Learned estimates of DFT results for materials that may not exist

compound, space group, theory, result
KGeH3, #160, ML-r²SCAN, ion-clamped dielectric constant (r²SCAN) 3.99
Fr2Se5, #129, ML-HSE, electronic dielectric constant 4.99
BaThTeO6, #163, ML-HSE, electronic dielectric constant 3.27
dzharkenite (FeSe2), -, ML-HSE, electronic dielectric constant 13.1
NaLiTe, #129, ML-r²SCAN, electronic dielectric constant 4.60
ordered Ba3BiAs0.5P0.5, #14, ML-r²SCAN, electronic dielectric constant 8.4
Lu2Cu(CrO4)2(TeO3)2, #2, ML-r²SCAN and HSE06, electronic dielectric constant 4.04
NaTlBr4, Pnna, ML-HSE, electronic dielectric constant 3.51